At the ML-r²SCAN with HSE06 band edges level, the O self-interstitial in Ba1 O6 Sb2 (#15) (remark: further charges may be stable) shows a charge-state transition level (+/0) referenced to the VBM of 1.53 eV.

According to ML-r²SCAN with HSE06 band edges, Ni at the Cu position in Cu2 Se3 Si1 (#9) (remark: further charges may be stable) has a charge-state transition level (+/0) referenced to the VBM of 0.40 eV.

According to ML-HSE, a Cd-on-Sb antisite in Cd2 Ge1 Sb4 Si1 (#81) (remark: further charges may be stable) has a charge-state transition level (+/0) referenced to the VBM of 0.36 eV.

At the ML-HSE level, S at the O position in Cl4 In1 Lu5 O7 (#36) (remark: further charges may be stable) shows a charge-state transition level (+/0) referenced to the VBM of 1.16 eV.